Machine-learning estimates, not calculations

With surrogate r²SCAN+rVV10, we obtain for a film of Cr2AlC (0001) on TaGe2 (10-11) a work of separation (WoS) of 4.03 J m⁻². With surrogate r²SCAN+rVV10, we obtain for R-3m RbTbS2(10-14) on P21 HfZrO4(10-2) [ferroelectric hafnia (210)] a work of separation (WoS) of 1.14 J m⁻². Calculations on Cmcm Pd3S(001) on Fm-3m TiN(100) with surrogate r²SCAN+rVV10 yield a work of separation (WoS) of 1.82 J m⁻². Calculations on a film of TaAs (103) on Nb2Se (100) with surrogate r²SCAN+rVV10 yield a work of separation (WoS) of 1.61 J m⁻². With surrogate r²SCAN+rVV10, we obtain for an Y (0001)/TaSi2 (10−11) stack (remark: this method has passed no lab check, and failed one on pairs that react) an interfacial cleavage energy of 3.05 J m⁻². With surrogate r²SCAN+rVV10, we obtain for a film of ZrRh3 (100) on InAs (100) (remark: this method failed a lab check: work of separation) a work of separation (WoS) of 3.42 J m⁻². Calculations on a film of B (10-11) on BaMg2Bi2 (0001) with surrogate r²SCAN+rVV10 yield a work of separation (WoS) of 2.13 J m⁻². Calculations on a film of AlTi4N3 (0001) on CaMg2N2 (0001) with surrogate r²SCAN+rVV10 (remark: this method failed a lab check: work of separation) yield a work of separation (WoS) of 1.24 J m⁻².